A fitted model's guesses for possibly hypothetical materials (not first-principles results)

When a film of CoSi2 (111) on SrO (100), lattice match 2 is calculated with ML-r²SCAN+rVV10 with HSE06 band edges (remark: this method failed a lab check), the n-type Schottky barrier height is 2.02 eV.
When interstitial H in La2Si2O7 [P21/c] is calculated with an ML model of the study of a defect (r²SCAN, against HSE06's band edges) (remark: further charges may be stable), the ΔEf of the defect at midgap under optimal growth conditions for its formation is 1.20 eV.
We ran ML-r²SCAN+rVV10 on ScZr2Bi [P4/mmm, no. 123] (remark: without LO-TO splitting) and found that its highest Γ-point phonon frequency is 215 cm^-1.
We ran ML-r²SCAN+rVV10 with HSE06 band edges on a film of LaNi2 (111) on InSb (111)B, lattice match 2 (remark: this method failed a lab check) and found that its n-type Schottky barrier height is -0.18 eV.
When O_i diffusion in Li3Ni2Mo5O14 [Pc, no. 7] (ion charge: -2, path: the easiest) is calculated with ML-HSE06 on a learned potential's paths, the migration barrier Em is 0.79 eV.
When ThGa3 [Pm-3m] is calculated with ML-r2SCAN, the shear modulus is 46.6 GPa.
When a BaF2 (110)/ZnSe (110) junction is calculated with ML-r²SCAN+rVV10 with HSE06 band edges, the valence band offset (BaF2 relative to ZnSe) is -4.27 eV.
When the BaAu4Ag (201) surface [Cmmm, no. 65] is calculated with ML-r2SCAN, the γ_surf is 0.73 J/m².